Within ML-DD-RSH-CAM, a N dopant on an O site in strontium sulfate (space group Pnma, no. 62) (remark: further charges may be stable) is found to have a (0/-) defect level above the top of the valence band of 4.61 eV.
Within ML-r²SCAN+rVV10 with HSE06 band edges, LiF(100) [Fm-3m] on top of InN(11-20) [P63mc] is found to have a ΔE_v (LiF relative to InN) of -4.27 eV.